Surrogate-model predictions

cubic Ar(111) grown on tetragonal Ca3BN3(110); surrogate r2SCAN+rVV10; interfacial work of separation: 0.14 J/m²
bcc Nb(110) grown on hexagonal Na3As(10-10); surrogate r2SCAN+rVV10 (remark: this method failed a lab check: work of separation); interfacial work of separation: 1.16 J/m²
γ′-Cu3Al(100) grown on hexagonal Ru(10-10); surrogate r2SCAN+rVV10; interfacial work of separation: 4.54 J/m²
P63/mmc Ho(10-10) on Ibam Ba2ZnSb2(110); surrogate r2SCAN+rVV10 (remark: this method failed a lab check: work of separation); interfacial work of separation: 1.19 J/m²